Predictions of a model fitted to DFT for possibly hypothetical materials (not calculations)

ML-r2SCAN+rVV10 run on ScOBr bilayer (remark: this method failed a lab check) finished: work of adhesion (W_ad) = 0.21 J/m^2
ML-r2SCAN+rVV10 run on bilayer NbMoS4 (remark: this method failed a lab check) finished: work of adhesion (W_ad) = 0.38 J/m^2
ML-r2SCAN+rVV10 run on NbS₄I bilayer (remark: this method failed a lab check) finished: work of adhesion (W_ad) = 0.25 J/m^2
ML-r2SCAN+rVV10 run on bilayer MgBr2 (remark: this method failed a lab check) finished: work of adhesion (W_ad) = 0.17 J/m^2
ML-r2SCAN+rVV10 run on TaTcTe₄ bilayer (remark: this method failed a lab check) finished: work of adhesion (W_ad) = 0.35 J/m^2
ML-r2SCAN+rVV10 run on CrOI bilayer (remark: this method failed a lab check) finished: work of adhesion (W_ad) = 0.27 J/m^2
ML-r2SCAN+rVV10 run on bilayer TaNiS2 (remark: this method failed a lab check) finished: work of adhesion (W_ad) = 0.38 J/m^2
ML-r2SCAN+rVV10 run on Mg₂In₂S₅ bilayer (remark: this method failed a lab check) finished: work of adhesion (W_ad) = 0.33 J/m^2
ML-r2SCAN+rVV10 run on bilayer TcCl3 (remark: this method failed a lab check) finished: work of adhesion (W_ad) = 0.23 J/m^2
ML-r2SCAN+rVV10 run on Ta₂PtS₆ bilayer (remark: this method failed a lab check) finished: work of adhesion (W_ad) = 0.34 J/m^2
ML-r2SCAN+rVV10 run on MgFe₂S₄ bilayer (remark: this method failed a lab check) finished: work of adhesion (W_ad) = 0.34 J/m^2
ML-r2SCAN+rVV10 run on YOCl bilayer (remark: this method failed a lab check) finished: work of adhesion (W_ad) = 0.27 J/m^2
ML-r2SCAN+rVV10 run on AuSb₂S₄Cl bilayer (remark: this method failed a lab check) finished: work of adhesion (W_ad) = 0.37 J/m^2
ML-r2SCAN+rVV10 run on CrPSe₄ bilayer (remark: this method failed a lab check) finished: work of adhesion (W_ad) = 0.27 J/m^2
ML-r2SCAN+rVV10 run on InBr₃ bilayer (remark: this method failed a lab check) finished: work of adhesion (W_ad) = 0.18 J/m^2
ML-r2SCAN+rVV10 run on PbS bilayer (remark: this method failed a lab check) finished: work of adhesion (W_ad) = 0.39 J/m^2